Estimated by a model fitted to DFT

ML-estimated r²SCAN+rVV10 gives the MoB2(01−12)–Pt(001) interface (remark: this method has passed no lab check, and failed one on pairs that react) a work of separation of 4.53 J/m².